Estimates from a network trained on simulations for real and hypothetical materials:

With ML-r²SCAN, we obtain for Al₂Ba₃O₅F₂ (space group I4/mmm) a minimal lattice thermal conductivity (k_min) of 1.1 W/m·K.